Machine-learning estimates, not calculations

| Compound | Space group | System | Theory | Remark | Result |
|---|---|---|---|---|---|
| diamond cubic Si | Fd-3m | B substitutional adjacent to vanadium in an interstitial position | ML-HSE06 hybrid DFT | - | pair binding energy for (B(Si)–vanadium(i))^{×} formed from B(Si)′ + vanadium(i)^{•} (positive if bound) 0.56 eV |
| 4H-SiC | P63mc | B on Si's site next to F on Si's site | ML-predicted HSE06 hybrid DFT | - | pair binding energy for neutral defects (positive if bound) 2.64 eV |
| HfZrO4 | Pc | C-W pair (C(O)–W(Zr)), ordered alloy structure | ML-HSE06 hybrid DFT | shallow levels aren't counted | (-/0) CTL above the VBM 4.18 eV |
| alpha-quartz SiO2 | - | vacancy-Fe pair (V(O)–Fe(i)) | ML-HSE06 hybrid DFT | shallow levels aren't counted | (3+/4+) CTL below the CBM 7.46 eV |
| rutile TiO2 | - | Re-Ti pair (Re(Ti)–Ti(O)) | ML-estimated HSE06 hybrid DFT | shallow levels aren't counted | (3+/5+) CTL above the VBM 2.28 eV |
| zinc blende AlAs | - | Te-Co pair (Te(As)–Co(i)) | surrogate HSE06 hybrid DFT | - | pair binding energy for (Te(As)–Co(i))^{••} formed from Te(As)^{•} + Co(i)^{•} (positive if bound) -0.41 eV |
| HfSiO4 | I41/amd | Al-P pair (Al(Si)–P(O)) | estimated HSE06 hybrid DFT | shallow levels aren't counted | (2-/-) CTL above the VBM 3.69 eV |
| HfO2 | Pca21 | Be on Hf's site next to Lu on Hf's site | ML-predicted HSE06 hybrid DFT | - | pair binding energy for (Be(Hf)–Lu(Hf))′ formed from Be(Hf)^{×} + Lu(Hf)′ (positive if bound) 0.87 eV |
| rhombohedral LaAlO3 | R-3c | Cu-vacancy pair (Cu(Al)–V(La)) | surrogate HSE06 hybrid DFT | - | pair binding energy for (Cu(Al)–V(La))^{•} formed from Cu(Al)^{•} + V(La)^{×} (positive if bound) 0.85 eV |
| B1 MgO | - | Hf-S pair (Hf(Mg)–S(O)) | ML-HSE06 hybrid DFT | - | pair binding energy for neutral defects (positive if bound) 0.48 eV |
| bulk 2H-WS2 | - | interstitial Ta diffusion, charge state +3 | estimated r2SCAN meta-GGA | - | migration barrier 1.38 eV |
| 2H-MoS2 | P63/mmc | In on Mo's site next to Ta on Mo's site | ML-HSE06 hybrid DFT | - | pair binding energy for (In(Mo)–Ta(Mo))′ formed from In(Mo)′ + Ta(Mo)′ + h⁺ (positive if bound) -0.13 eV |
| α-Al2O3 | R-3c | Cu on Al's site next to Ni on Al's site | ML-estimated HSE06 hybrid DFT | shallow levels aren't counted | (-/0) CTL above the VBM 1.63 eV |
| zinc blende GaSb | - | Cl-vacancy pair (Cl(Sb)–V(Ga)) | ML-estimated HSE06 hybrid DFT | - | pair binding energy for (Cl(Sb)–V(Ga))^{×} formed from Cl(Sb)^{••} + V(Ga)′′ (positive if bound) 1.8 eV |
| GaAs | F-43m | Sc migration by the interstitial mechanism, zinc-blende, charge +1 | ML-predicted r2SCAN meta-GGA | - | migration barrier 1.42 eV |
| GaN | P63mc | W migration by the interstitial mechanism, wurtzite, charge +1 | ML-estimated HSE06 hybrid DFT | - | migration barrier 1.74 eV |
| diamond (C) | - | P-H pair (P(C)–H(i)) | surrogate HSE06 hybrid DFT | shallow levels aren't counted | (+/2+) CTL above the VBM 0.53 eV |
| InGaZnO4 | P2/m | As on Ga's site next to a vacancy of Zn, an ordered alloy | ML-estimated HSE06 hybrid DFT | - | pair binding energy for (As(Ga)–V(Zn))^{•} formed from As(Ga)^{••} + V(Zn)′ (positive if bound) 1.17 eV |
| zinc-blende InP | F-43m | B on In's site next to a vacancy of In | ML-HSE06 hybrid DFT | - | pair binding energy for (B(In)–V(In))′′′ formed from B(In)^{×} + V(In)′′′ (positive if bound) 0.05 eV |
| β-Ga2O3 | C2/m | I-vacancy pair (I(O)–V(Ga)) | ML-HSE06 hybrid DFT | - | pair binding energy for neutral defects (positive if bound) 6.63 eV |
| cuprite Cu2O | - | interstitial Hf diffusion, charge state +4 | surrogate r2SCAN meta-GGA | - | migration barrier 1.28 eV |
| tetragonal rutile SnO2 | - | F-La pair (F(O)–La(Sn)) | ML-estimated HSE06 hybrid DFT | - | pair binding energy for neutral defects (positive if bound) 3.02 eV |
| w-AlN | - | W-Y pair (W(Al)–Y(Al)) | ML-HSE06 hybrid DFT | - | pair binding energy for (W(Al)–Y(Al))′ formed from W(Al)′ + Y(Al)^{×} (positive if bound) 0.4 eV |
| zinc blende GaP | F-43m | W-N pair (W(Ga)–N(i)) | surrogate HSE06 hybrid DFT | - | pair binding energy for (W(Ga)–N(i))^{•} formed from W(Ga)^{•} + N(i)^{×} (positive if bound) 1.12 eV |
| cubic Y2O3 | Ia-3 | Cl on O's site next to Sn on Y's site | surrogate HSE06 hybrid DFT | - | pair binding energy for (Cl(O)–Sn(Y))^{×} formed from Cl(O)^{•} + Sn(Y)′ (positive if bound) 0.99 eV |
| diamond-cubic Ge | Fd-3m | O-Zn pair (O(Ge)–Zn(Ge)) | ML-estimated HSE06 hybrid DFT | - | pair binding energy for (O(Ge)–Zn(Ge))′ formed from O(Ge)^{•} + Zn(Ge)′′ (positive if bound) 1.46 eV |
| hexagonal BN | - | Mg-Cu pair (Mg(B)–Cu(i)) | ML-HSE06 hybrid DFT | - | pair binding energy for EF = Ev + Eg/2 (positive if bound) 2.31 eV |
| hexagonal La2O3 | P-3m1 | As-Na pair (As(La)–Na(i)) | ML-estimated HSE06 hybrid DFT | shallow levels aren't counted | (-/+) CTL above the VBM 3.59 eV |
| CuAu-type InGaAs2 | - | Sn-vacancy pair (Sn(Ga)–V(In)), ordered alloy structure | ML-HSE06 hybrid DFT | - | pair binding energy for (Sn(Ga)–V(In))^{×} formed from Sn(Ga)^{•} + V(In)′ (positive if bound) 0.47 eV |
| c-In2O3 | - | Be-N pair (Be(In)–N(i)) | ML-HSE06 hybrid DFT | shallow levels aren't counted | (+/2+) CTL below the CBM 1.44 eV |
| rhombohedral YOF | - | diffusion of the La(Y)-V(Y) complex, charge state -3 | ML-HSE06 hybrid DFT | - | migration barrier 3.15 eV |
| wurtzite ZnO | P63mc | Hf-Ti pair (Hf(Zn)–Ti(Zn)) | ML-predicted HSE06 hybrid DFT | shallow levels aren't counted | (3+/4+) CTL above the VBM 1.47 eV |